Estimates, from a fitted model

# ML-estimated volume per atom [Å³ per atom]; ML-estimated θ_D [kelvin]; ML-estimated Young's modulus [GPa]; ML-estimated temperature of fusion [kelvin]
SrNiSi2O6 | 11.69, 554, 153, 1807
SbP5F6 | 18.32, 206, 20.8, 466
Ge5H6C4N2Cl10 | 19.50, 185, 15.8, 403
EuP3IPb3BrO13 | 15.78, 266, 66, 1213
La2Sn17 | 27.3, 186, 55, 766
NaMgP | 21.4, 432, 63, 1365
KEu3CdI9 | 40.8, 119, 21.0, 836
K2Cd(GeTe3)2 | 34.3, 137, 22.0, 791
CuSb1.6Co0.4S4 (Fd-3m) | 20.7, 251, 58, 870
Ce0.5Ca0.5AuHg | 23.5, 159, 63, 1134
YbTa3NiP2O13 | 12.54, 409, 164, 1751
CsTlI4 | 46.0, 87.3, 11.7, 613
Li5La4Si4O16F | 11.99, 523, 138, 1726
BaMn0.95Cu0.05F4 | 15.69, 302, 58, 1169
F8Hg3Ni | 13.44, 207, 53, 871
Au3H18Sb2 | 12.29, 174, 21.0, 313